Machine-learning estimates, not calculations

{"compound": "monoclinic hafnia", "space_group": "P2_1/c", "system": "nearest-neighbor La_Hf–I_O pair", "method": "estimated HSE06", "binding energy (positive if they attract) (between neutral defects) [eV]": 5.25}
{"compound": "rutile stannic oxide", "system": "nearest-neighbor Cu_i–C_i pair", "method": "ML-predicted HSE06", "binding energy (positive if they attract) (between neutral defects) [eV]": 1.24}
{"compound": "quartz (silicon dioxide)", "space_group": "P3_221", "system": "nearest-neighbor Zr_Si–P_O pair", "method": "estimated HSE06", "binding energy (positive if they attract) (P_O(0) + Zr_Si(0) → P_O–Zr_Si(0)) [eV]": 0.33}
{"compound": "argutite (germania)", "system": "nearest-neighbor Co_i–Sb_Ge pair", "method": "surrogate HSE06", "binding energy (positive if they attract) (between neutral defects) [eV]": -0.15}